Fe2B2PbSeO8 (Pmma) was studied in ML-HSE06 hybrid DFT, where its electronic dielectric constant equals 4.03.
Nd4As15P5 (No. 11) was studied in ML-r2SCAN meta-GGA, where its electronic dielectric constant equals 13.2.
K2HAsS3·5H2O (No. 31) was studied in ML-r2SCAN and r2SCAN+rVV10, where its electronic dielectric constant equals 2.73.
Bi2ZnO4 (No. 135) was studied in ML-r2SCAN meta-GGA, where its ε∞ (r2SCAN) equals 4.84.
TlRhO3 (No. 194) was studied in ML-r2SCAN meta-GGA, where its electronic dielectric constant equals 10.8.
Ba2LuVO6 (P-3m1) was studied in ML-HSE06 hybrid DFT, where its electronic dielectric constant equals 4.54.
Na3Mg2WO6 (P-1) was studied in ML-HSE06 hybrid DFT, where its electronic dielectric constant equals 3.43.
Within ML-r2SCAN meta-GGA, Ca4Hf2ZrPdO12 (R-3) is found to have an ε∞ (r2SCAN) of 4.94.
Within ML-HSE06 hybrid DFT, BaMg2Ti6Tc3O18 (No. 2) is found to have an electronic dielectric constant of 6.14.
Sr2ZrPdO6 (No. 14) was studied in ML-HSE06 hybrid DFT, where its electronic dielectric constant equals 5.27.
CaTi4(PO4)6 (R-3) was studied in ML-HSE06 hybrid DFT, where its electronic dielectric constant equals 3.26.
Within ML-HSE06 hybrid DFT, RbNaMn4Cd4P6O24 (P21/c) is found to have an electronic dielectric constant of 2.88.
Within ML-r2SCAN meta-GGA, Hf2N2S (No. 194) is found to have an ε∞ (r2SCAN) of 7.91.
Al2O2(TeO3) (No. 2) was studied in ML-r2SCAN meta-GGA, where its electronic dielectric constant equals 3.62.
Within ML-HSE06 hybrid DFT, Sr3Sc2O5Se (No. 123) is found to have an electronic dielectric constant of 4.13.
Within ML-r2SCANh, MgSnAsSb (No. 9) is found to have an electronic dielectric constant of 10.8.
BaCrP2O7 (P-1) was studied in ML-HSE06 hybrid DFT, where its electronic dielectric constant equals 2.78.
Within ML-r2SCAN meta-GGA, C13H11F6N4P (P21/m) is found to have an ε∞ (r2SCAN) of 2.64.
Nd3CoGaS7 (No. 173) was studied in ML-r2SCAN and r2SCAN+rVV10, where its electronic dielectric constant equals 6.94.
KRbY4Zr3O16 (No. 12) was studied in ML-r2SCAN meta-GGA, where its ε∞ (r2SCAN) equals 3.47.
SrAgYSe3 (P21/m) was studied in ML-r2SCAN meta-GGA, where its electronic dielectric constant equals 6.42.
AgCuAsO4 (C2/m) was studied in ML-HSE06 hybrid DFT, where its electronic dielectric constant equals 3.90.
Sr6ZnSn(BO3)6 (R-3) was studied in ML-HSE06 hybrid DFT, where its electronic dielectric constant equals 2.98.
Within ML-HSE06 hybrid DFT, Ba4BiPH14 (No. 92) is found to have an electronic dielectric constant of 4.22.
N2MoO8 (No. 8) was studied in ML-HSE06 hybrid DFT, where its electronic dielectric constant equals 2.77.
Within ML-HSE06 hybrid DFT, BaSn2O3 (F222) is found to have an electronic dielectric constant of 5.16.
Mg3ZnS4 (No. 215) was studied in ML-HSE06 hybrid DFT, where its electronic dielectric constant equals 4.06.
Within ML-r2SCAN meta-GGA, LiTaSiO5 (No. 15) is found to have an ε∞ (r2SCAN) of 3.57.
Within ML-HSE06 hybrid DFT, Ag3Y(CO3)3 (No. 40) is found to have an electronic dielectric constant of 3.20.
Cs3NaW2O8 (No. 164) was studied in ML-HSE06 hybrid DFT, where its electronic dielectric constant equals 2.66.
Within ML-HSE06 hybrid DFT, AuInS (No. 14) is found to have an electronic dielectric constant of 11.2.
Within ML-HSE06, on the structure from r2SCANh, Ag10W3O14 (No. 3) is found to have a high-frequency dielectric constant (HSE06) of 4.88.